Surrogate-model predictions for materials that may not exist (not calculations):

Q: What does ML-HSE06 give for Ac2Ce2H8SeS (P-1)?
A: The predicted band gap Eg is 2.61 eV.

Task: estimate the ML-GW (G0W0 from r2SCAN) result for rhombohedral BeAl2C2 (R3m, #160).
Answer: predicted band gap Eg 2.08 eV

Task: estimate the ML-DD-r2SCANH with spin-orbit coupling result for NaTlBr4 (Pnma).
Answer: predicted band gap Eg 3.66 eV

Task: estimate the ML-HSE06 result for cubic K2ZnCrF6 (Fm-3m, #225).
Answer: predicted band gap Eg 2.94 eV